Crystal & Space group & Theory & Bulk modulus B [GPa] \\
\hline
MgSn$_2$O$_3$ & P-3m1 & ML-r2SCAN+rVV10 & 62 \\
Ca3Pd2Al4 & C2/m & ML-DFT-r2SCAN & 57 \\
Rb$_2$KPaF$_8$ & I-4m2 & ML-r2SCAN+D4 & 36.8 \\
Ti$_2$ZrB$_2$ & P-6m2 & ML-DFT-r2SCAN & 159 \\